Estimated by a model fitted to DFT

| Compound | Theory | Remark | Result |
|---|---|---|---|
| cubic BeS (111)B on top of hexagonal InN (0001)A | estimated r²SCAN+rVV10 | - | ideal work of separation (W_sep) 3.35 J/m² |
| MAX-phase Zr2InN (0001) on top of hexagonal Tc (10-10) | estimated r²SCAN+rVV10 | - | ideal work of separation (W_sep) 4.92 J/m² |
| Im-3m Na(100) on P6/mmm TiB2(10-11) | estimated r²SCAN+rVV10 | - | ideal work of separation (W_sep) 1.25 J/m² |
| Ag(111) on Sn-ended SrSnO3(010) (orthorhombic perovskite structure) | estimated r²SCAN+rVV10 | this method failed a lab check: a work of adhesion's change between two substrates | separation work 1.19 J/m² |
| Fm-3m HfB12(111) on P63/mmc Mg(10-10) | estimated r²SCAN+rVV10 | - | ideal work of separation (W_sep) 3.9 J/m² |
| P63/mmc MoSe2(0001) on R-3m YOF(01-12) | estimated r²SCAN+rVV10 | - | ideal work of separation (W_sep) 0.36 J/m² |
| monoclinic HfS3 (001) on top of cubic PbS (110) | estimated r²SCAN+rVV10 | - | ideal work of separation (W_sep) 0.33 J/m² |
| tetragonal Zn3P2 (100) on top of cubic KMgF3 (100) | estimated r²SCAN+rVV10 | - | ideal work of separation (W_sep) 0.49 J/m² |
| Pd (001) on top of HfO2 (110) (polar orthorhombic hafnia structure) | estimated r²SCAN+rVV10 | this method failed a lab check: a work of adhesion's change between two substrates | separation work 1.62 J/m² |
| columbite-type CaNb2O6 (010) on top of antifluorite Na2Te (110) | estimated r²SCAN+rVV10 | - | ideal work of separation (W_sep) 0.75 J/m² |
| hexagonal Mg (10-10) on top of tetragonal MoSi2 (001) | estimated r²SCAN+rVV10 | - | ideal work of separation (W_sep) 2.13 J/m² |
| α-Tl (0001) on top of cubic LuRh2 (111) | estimated r²SCAN+rVV10 | - | ideal work of separation (W_sep) 2.28 J/m² |